Estimates for ideal, clean interfaces

Within ML-estimated r2SCAN+rVV10, P6₃/mmc Pt₂B (0001) on a Fm3̄m Xe (110) substrate (remark: this method failed a lab check: work of separation) is found to have a W_sep of 0.34 J m⁻². Pm3̄m HoRh (100) on a Pn3̄m SiC₂N₄ (100) substrate was studied in ML-estimated r2SCAN+rVV10 (remark: this method failed a lab check: work of separation), where its W_sep equals 2.27 J m⁻². Within ML-estimated r2SCAN+rVV10, P-3m1 CaMg2Bi2(10-11) on Fdd2 Sr3P4(010) is found to have a W_sep of 0.6 J m⁻². Within ML-estimated r2SCAN+rVV10, P6/mmm YB₂ (112̄0) on a Fm3̄m Pd (110) substrate is found to have a W_sep of 4.63 J m⁻². I4/mmm Gd₂BiO₂ (001) on a P4/mmm TiAl (001) substrate was studied in ML-estimated r2SCAN+rVV10, where its W_sep equals 4 J m⁻². Within ML-estimated r2SCAN+rVV10, Fm3̄m Ca (110) on a Fm3̄m Li₂Te (111) substrate (remark: this method failed a lab check: work of separation) is found to have a W_sep of 0.61 J m⁻². Fm-3m ScS(100) on P4/nmm ThOTe(001) was studied in ML-estimated r2SCAN+rVV10 (remark: this method failed a lab check: work of separation), where its W_sep equals 0.48 J m⁻². Within ML-estimated r2SCAN+rVV10, P6₄22 TaSi₂ (0001) on a Fd3̄m LaRh₂ (111) substrate is found to have a W_sep of 3.32 J m⁻². Within ML-estimated r2SCAN+rVV10, Sr (111) deposited on NbB (010) (remark: this method has passed no lab check, and failed one on pairs that react) is found to have a W_sep of 1.66 J m⁻². Within ML-estimated r2SCAN+rVV10, Pnma SrNbO3(101) on Pm-3m ZrRh3(100) is found to have a W_sep of 3.36 J m⁻². Bi (0001) deposited on zinc blende-structured BN (110) was studied in ML-estimated r2SCAN+rVV10 (remark: this method failed its lab check), where its W_sep equals 0.45 J m⁻². P3̄m1 MgBr₂ (0001) on a Cmc2₁ Ag₂GeS₃ (010) substrate was studied in ML-estimated r2SCAN+rVV10, where its W_sep equals 0.22 J m⁻². P6₃/mmc WS₂ (0001) on a R3̄ Y₆WO₁₂ (112̄0) substrate was studied in ML-estimated r2SCAN+rVV10, where its W_sep equals 0.43 J m⁻². Ca (111) deposited on MoN (101̄1) was studied in ML-estimated r2SCAN+rVV10 (remark: this method has passed no lab check, and failed one on pairs that react), where its W_sep equals 2.66 J m⁻². Within ML-estimated r2SCAN+rVV10, P6₃/mmc Be (0001) on a P1̄ Bi₄O₇ (010) substrate (remark: this method failed a lab check: work of separation) is found to have a W_sep of 1.04 J m⁻². I4/mcm Ir₃Si (101) on an I4/mcm W₅Si₃ (101) substrate was studied in ML-estimated r2SCAN+rVV10, where its W_sep equals 4.89 J m⁻².